These calculated values have been blurred a little, so none is exact.

Checked the approximate HSE06 pairing energy for As_Ga[2+] + V_Ga[-] → (As_Ga–V_Ga)[+] (positive means attraction) for the As_Ga-V_Ga complex in zinc-blende GaAs (remark: As_Ga–v_Ga(+1) can rearrange into a lower defect; As_Ga–v_Ga can rearrange into a lower defect; v_Ga can rearrange into a lower defect) and got about 1.19 eV.
When Mg on Al's site next to a vacancy of Al in rhombohedral LaAlO3 (R-3c) is treated with approximate r²SCAN, the minimum computed energy of the pair at 5.37 Å relative to the pair at its shortest separation (total charge -4) is about 0.0 eV.
The approximate PBE0 data give the (+/-) charge transition level above the VBM for the Cl_O-Mg_Zr complex in monoclinic ZrO2 (P21/c) (remark: the host may rearrange around Cl_O–Mg_Zr(+1)) as 1.33 eV.
The E_seg relative to the bulk obtained with approximate r²SCAN (VASP, relaxed, cells: 2) for substitutional B on Si site 4 (3 Ti, 2 Ge and 2 Si neighbors) in the amorphous Ti0.50(Si,Ge)0.50 contact layer on Si0.5Ge0.5 (sample 4) is -0.4 eV.
Next is As-vacancy-assisted migration of As-site Sb in zinc-blende AlAs (F-43m, +1 charge state) (remark: The lowest form's or the saddle's largest moves, in the smaller cell and then in HSE06, add up to over 0.8 Å, so HSE06's value is less sure), where approximate HSE06 puts the energy barrier for three-dimensional migration at 2.54 eV.
For the Pt_Si-S_Si complex in diamond cubic Si, approximate HSE06 gives the pairing energy for Pt_Si[0] + S_Si[2+] → (Pt_Si–S_Si)[2+] (positive means attraction) as about 1.2 eV.
Approximate r²SCAN puts the segregation energy E_seg from the Si0.75Ge0.25 interior for Br as an interstitial at the interface of Si0.75Ge0.25 on Si(001) (0.84×10¹⁴ per cm²) (remark: the alloy is an ordered stand-in) at about 0.01 eV.
If you need the minimum computed energy of the pair at 4.5 Å relative to the pair at its shortest separation (total charge -1) for the Ge_Ga-Li_Ga complex in wurtzite GaN, approximate r²SCAN gives about 0.4 eV.
Note on In in hcp Co at 600 K: most negative segregation energy with approximate r²SCAN is -0.45 eV.
The approximate r²SCAN+rVV10 unrelaxed interfacial cleavage energy for monolayer SnSe on Sc(0001) (remark: the sheet didn't stay whole) is about 4.14 J m-2.
If approximate r²SCAN is used for the Cd-on-Al or Cd-on-Ga substitutional defect at the interface of Al0.25Ga0.75N on (0001) GaN (2.85×10¹⁴ atoms/cm²), the resulting partitioning energy (bulk Al0.25Ga0.75N minus bulk GaN) is about 0.08 eV.
Density functional theory with approximate r²SCAN puts the energy required to form a vacancy for Cu-vacancy-assisted migration of Cu-site Ta in fcc Cu (Fm-3m) at 0.9 eV.
Approximate HSE06 | the C_N-Si_B complex in zinc-blende BN | pairing energy for Fermi level at the conduction band minimum (positive means attraction) | about 0.96 eV
With approximate r²SCAN, the highest transition-state energy among solute hops for Ga-vacancy-assisted migration of Ga-site Fe in wurtzite GaN (P63mc, -3 charge state, unpaired electrons: 5) is about 1.6 eV.
The approximate r²SCAN data give the minimum computed energy of the pair at 5.45 Å relative to the pair at its shortest separation (total charge -1) for the Ga_Si-Sn_Si complex in Si-I as -0.1 eV.
For the (-/2-) charge transition level above the VBM for a vacancy of Al next to interstitial H in wurtzite AlN (P63mc), the approximate r²SCAN value is 1.32 eV.
